Predictions of a model fitted to DFT for known or invented materials

We ran ML-HSE06 on nitrogen substituting for oxygen (NO) in Al2Ca3O12Zr3 [Ia-3d] (remark: further charges may be stable) and found that its acceptor level (0/-1) below E_c is 3.55 eV.